# Estimates from a network trained on simulations for possibly hypothetical materials

Task: estimate the ML-r2SCAN with HSE06 band edges result for Mo<sub>2</sub>B in contact with AlSb(001) (remark: this method failed a lab check).
Answer: Schottky barrier to the valence band 0.6 eV

Task: estimate the ML-r2SCAN with HSE06 band edges result for Cr3Si on β-Ga2O3(-201) (remark: this method failed a lab check).
Answer: Schottky barrier to the valence band 4.1 eV

Task: estimate the ML-r2SCAN with HSE06 band edges result for RhTe in contact with AlGaN<sub>2</sub>(000-1) (remark: this method failed a lab check).
Answer: Schottky barrier to the valence band 1.2 eV

Task: estimate the ML-r2SCAN with HSE06 band edges result for Nb in contact with SiGe(001) (remark: this method failed a lab check).
Answer: Schottky barrier to the valence band 0.5 eV

Task: estimate the ML-r2SCAN with HSE06 band edges result for CrSi in contact with ZnSe(001) (remark: this method failed a lab check).
Answer: Schottky barrier to the valence band 1.1 eV

Q: What does ML-r2SCAN with HSE06 band edges give for ZrOs in contact with CdZnTe<sub>2</sub>(001) (remark: this method failed a lab check)?
A: The Schottky barrier to the valence band is 0.9 eV.

Task: estimate the ML-r2SCAN with HSE06 band edges result for Y in contact with c-BN(001) (remark: this method failed a lab check).
Answer: Schottky barrier to the valence band 2.5 eV

Q: What does ML-r2SCAN with HSE06 band edges give for TaRh<sub>3</sub> in contact with 6H-SiC(000-1) (remark: this method failed a lab check)?
A: The Schottky barrier to the valence band is 1.9 eV.

Task: estimate the ML-r2SCAN with HSE06 band edges result for V on AlGaN2(0001) (remark: this method failed a lab check).
Answer: Schottky barrier to the valence band 3.1 eV

Task: estimate the ML-r2SCAN with HSE06 band edges result for LaSn<sub>3</sub> in contact with 3C-SiC(110) (remark: this method failed a lab check).
Answer: Schottky barrier to the valence band 1.5 eV

Q: What does ML-r2SCAN with HSE06 band edges give for RhSb on β-Ga2O3(001) (remark: this method failed a lab check)?
A: The Schottky barrier to the valence band is 3.0 eV.

Q: What does ML-r2SCAN with HSE06 band edges give for HfGa<sub>2</sub> in contact with Ge(111) (remark: this method failed a lab check)?
A: The Schottky barrier to the valence band is 0.2 eV.

Task: estimate the ML-r2SCAN with HSE06 band edges result for ScPd<sub>2</sub>Ga in contact with 6H-SiC(000-1) (remark: this method failed a lab check).
Answer: Schottky barrier to the valence band 1.7 eV

Task: estimate the ML-r2SCAN with HSE06 band edges result for CaSn<sub>3</sub> in contact with ZnO(10-10) (remark: this method failed a lab check).
Answer: Schottky barrier to the valence band 2.7 eV

Q: What does ML-r2SCAN with HSE06 band edges give for TiS in contact with Si(001), with interfacial P (remark: this method failed a lab check)?
A: The Schottky barrier to the valence band is 0.7 eV.

Q: What does ML-r2SCAN with HSE06 band edges give for ReO<sub>3</sub> in contact with O-terminated diamond(001) (remark: this method failed a lab check)?
A: The Schottky barrier to the valence band is 2.0 eV.

Task: estimate the ML-r2SCAN with HSE06 band edges result for PdAs<sub>2</sub> in contact with Ge(110) (remark: this method failed a lab check).
Answer: Schottky barrier to the valence band 0.0 eV

Q: What does ML-r2SCAN with HSE06 band edges give for Ta<sub>2</sub>Si in contact with SiGe(110) (remark: this method failed a lab check)?
A: The Schottky barrier to the valence band is 0.5 eV.

Q: What does ML-r2SCAN with HSE06 band edges give for YPt<sub>2</sub> in contact with CdS(0001) (remark: this method failed a lab check)?
A: The Schottky barrier to the valence band is 2.4 eV.

Q: What does ML-r2SCAN with HSE06 band edges give for Pt2Te3 on ZnTe(110) (remark: this method failed a lab check)?
A: The Schottky barrier to the valence band is 0.5 eV.

Task: estimate the ML-r2SCAN with HSE06 band edges result for Hf<sub>2</sub>Si in contact with InGaAs<sub>2</sub>(001) (remark: this method failed a lab check).
Answer: Schottky barrier to the valence band 0.6 eV

Task: estimate the ML-r2SCAN with HSE06 band edges result for Y<sub>3</sub>Ge<sub>5</sub> in contact with AlGaN<sub>2</sub>(000-1) (remark: this method failed a lab check).
Answer: Schottky barrier to the valence band 2.4 eV

Task: estimate the ML-r2SCAN with HSE06 band edges result for V2H on ZnO(0001) (remark: this method failed a lab check).
Answer: Schottky barrier to the valence band 3.1 eV

Task: estimate the ML-r2SCAN with HSE06 band edges result for ScNi<sub>2</sub>Ga in contact with Ge(110) (remark: this method failed a lab check).
Answer: Schottky barrier to the valence band 0.2 eV